1. Ba$_{8}$Na$_{7}$LiY$_{8}$Te$_{16}$S$_{8}$ (space group Cmcm, No. 63), evaluated at temperature T = 300 K: ML-r²SCAN+rVV10 monoisotopic lattice thermal conductivity 1.2 W/(m K)
2. CaGe$_{2}$S$_{5}$ (space group Cmce, No. 64), evaluated at temperature T = 300 K: ML-r2SCAN monoisotopic lattice thermal conductivity 1.0 W/(m K)
3. Li2Ni2Mo3O12 (space group Pnma), at 300 K: ML-r²SCAN+U monoisotopic lattice thermal conductivity 2.0 W/(m K)
4. Li$_{3}$W$_{2}$N$_{5}$ (space group I4$_{1}$, No. 80): ML-r2SCAN isotope-pure κ$_{ph}$ at T = 300 K, averaged over directions (BTE, r2SCAN) 8 W/(m K)
5. Ca$_{2}$(PO$_{4}$)(OH) (space group Pnma, No. 62), evaluated at temperature T = 300 K: ML-r2SCAN monoisotopic lattice thermal conductivity 2.3 W/(m K)
6. K$_{2}$Hf$_{2}$O$_{5}$ (space group C2/m, No. 12), temperature: 300: ML-r2SCAN isotope-pure κ$_{ph}$ at T = 300 K, averaged over directions (BTE, r2SCAN) 3.0 W/(m K)
7. Mg$_{2}$TaO$_{4}$ (space group Pnnm, No. 58), temperature: 300: ML-r2SCAN isotope-pure κ$_{ph}$ at T = 300 K, averaged over directions (BTE, r2SCAN) 8 W/(m K)
8. Hf$_{2}$SnN$_{4}$ (space group Imma, No. 74), temperature: 300: ML-r2SCAN isotope-pure κ$_{ph}$ at T = 300 K, averaged over directions (BTE, r2SCAN) 17 W/(m K)
9. ScAlNb2N4 (space group P-1): ML-r2SCAN isotope-pure κ$_{ph}$ at T = 300 K, averaged over directions (BTE, r2SCAN) 29 W/(m K)
10. AlZnB2F11 (space group P212121), at 300 K: ML-r2SCAN monoisotopic lattice thermal conductivity 1.4 W/(m K)
11. type III KGdP$_{4}$O$_{12}$, evaluated at temperature T = 300 K: ML-r2SCAN monoisotopic lattice thermal conductivity 1.1 W/(m K)
12. Na$_{2}$Sc$_{2}$TiSn$_{3}$O$_{12}$ (space group Cc, No. 9), evaluated at temperature T = 300 K: ML-r2SCAN monoisotopic lattice thermal conductivity 2.6 W/(m K)
13. Rh$_{3}$AsTe$_{3}$S$_{3}$ (space group P1, No. 1), temperature: 300: ML-r²SCAN+rVV10 isotope-pure κ$_{ph}$ at T = 300 K, averaged over directions (BTE, r2SCAN) 12 W/(m K)
14. Sc$_{6}$MoO$_{12}$ (space group R$\bar{3}$, No. 148), evaluated at temperature T = 300 K: ML-r2SCAN monoisotopic lattice thermal conductivity 4 W/(m K)
15. Cd$_{4}$Te$_{5}$Se$_{2}$ (space group Pmm2, No. 25): ML-r²SCAN+rVV10 isotope-pure κ$_{ph}$ at T = 300 K, averaged over directions (BTE, r2SCAN) 1.1 W/(m K)
16. Mg2HfSe4 (space group Cmmm), at 300 K: ML-r²SCAN+rVV10 monoisotopic lattice thermal conductivity 3.2 W/(m K)
17. BaMgAsF (space group P4/nmm, No. 129), evaluated at temperature T = 300 K: ML-r2SCAN monoisotopic lattice thermal conductivity 5 W/(m K)
18. Ba$_{2}$ZnBi$_{2}$ (space group Ibam, No. 72), evaluated at temperature T = 300 K: ML-r2SCAN monoisotopic lattice thermal conductivity 1.3 W/(m K)
19. NiZnO$_{2}$ (space group P$\bar{4}$m2, No. 115), evaluated at temperature T = 300 K: ML-r2SCAN monoisotopic lattice thermal conductivity 49 W/(m K)
20. clinopyroxene CaFeSi$_{2}$O$_{6}$, evaluated at temperature T = 300 K: ML-r²SCAN+U monoisotopic lattice thermal conductivity 6 W/(m K)
21. barium zirconium sulfide (BaZrS$_{3}$) (space group Pnma, No. 62), temperature: 300: ML-r2SCAN isotope-pure κ$_{ph}$ at T = 300 K, averaged over directions (BTE, r2SCAN) 1.7 W/(m K)
22. Lu$_{3}$Cu$_{3}$Bi$_{4}$ (space group I$\bar{4}$3d, No. 220), evaluated at temperature T = 300 K: ML-r2SCAN monoisotopic lattice thermal conductivity 1.5 W/(m K)
23. Be$_{5}$PtO$_{6}$ (space group P4$_{2}$/mmc, No. 131): ML-r2SCAN isotope-pure κ$_{ph}$ at T = 300 K, averaged over directions (BTE, r2SCAN) 99 W/(m K)
24. Y$_{4}$ZrNi$_{2}$IrO$_{12}$ (space group C2, No. 5), evaluated at temperature T = 300 K: ML-r²SCAN+U monoisotopic lattice thermal conductivity 4 W/(m K)